Approximate values: calculated results with some random noise added.

In this work, the 3D migration energy barrier Em for B diffusing interstitially in rock-salt magnesium monoxide (No. 225, 1- charge state, unpaired electrons: 2) at the approximate DFT-r2SCAN level is about 3.18 eV.
Note on B diffusing interstitially in diamond-cubic carbon (No. 227, 1- charge state, unpaired electrons: 2): 3D migration energy barrier Em with approximate DFT-HSE06 is about 4.1 eV.
Within the approximate DFT-r2SCAN approximation, the migration energy for two-dimensional diffusion in the (0 0 1) plane for migration of the N(C)–V(C) pair in 4H-carborundum (No. 186, 2+ charge state, unpaired electrons: 1) takes the value 4.19 eV.
The migration energy barrier along the [0 0 1] direction obtained with approximate DFT-HSE06 for vanadium migration by the interstitial mechanism in Ga2O3 (C2/m, β-phase, charge +3, unpaired electrons: 2) (remark: In r2SCAN a form with the displaced host atom further from the guest, or the host further rearranged, lies up to 0.2 eV below the lowest compact form) is about 0.75 eV.
Modelling migration of the Zn(Ti)–V(Ti) pair in rock-salt titanium(III) nitride (No. 225) with approximate DFT-r2SCAN, one finds that the 3D migration energy barrier Em is about 3.48 eV.
For a system consisting of migration of the S(O)–V(O) pair in rutile tin(IV) oxide (No. 136, 2+ charge state), the approximate DFT-r2SCAN migration energy barrier along the [0 0 1] direction is 1.9 eV.
Our approximate DFT-HSE06 estimate of the 3D migration energy barrier Em for Mg diffusing interstitially in zinc-blende gallium monophosphide (No. 216, 2+ charge state) is about 1.07 eV.
Question: For Ni migration by the interstitial mechanism in Si2N2O (Cmc21, orthorhombic, charge 0), what is the migration energy barrier along the [0 0 1] direction in approximate DFT-r2SCAN? Answer: about 0.6 eV.
Using approximate DFT-r2SCAN, we find that the 3D migration energy barrier Em for migration of the F(O)–V(O) pair in anatase titanium(IV) oxide (No. 141, 3+ charge state) (remark: The guest and the vacancy have formal charges of one sign, so they may repel, and be kept together only by the definition; The lowest form's or the saddle's largest moves, in the smaller cell and then in HSE06, add up to over 0.8 Å, so HSE06's value is less sure) is about 1.24 eV.
